Values estimated by a neural network for real and hypothetical materials (not simulated directly):

## Co(10-10) (P6_3/mmc)/Nb2GaC(0001) (P6_3/mmc) stack, fit 2
ML-r2SCAN+rVV10 results
remark: this method failed a lab check
W_sep: 4.9 J/m2

## TiRu(110) (Pm-3m)/SrN2O6(110) (Pa-3) stack
ML-r2SCAN+rVV10 results
remark: this method failed a lab check
W_sep: 3.3 J/m2